crystal  symmetry  method  −Re(ε)/Im(ε) at a wavelength of 633 nm
bismuth platinum germanide (Bi6Pt5Ge)  P2/m  ML-DFT-r2SCAN  0.6
Sr2Pt4SiAs2  R-3  ML-DFT-r2SCAN  0.1